# A fitted model's guesses (not first-principles results)

a cubic anhydrous magnesium chloride(100) slab in #229 was studied in ML-r²SCAN+rVV10, where its surface energy γ equals 0.31 J/m^2. an orthorhombic Ag₁₁La₃(100) slab in #71 was studied in ML-r²SCAN+rVV10, where its surface energy γ equals 1.15 J/m^2.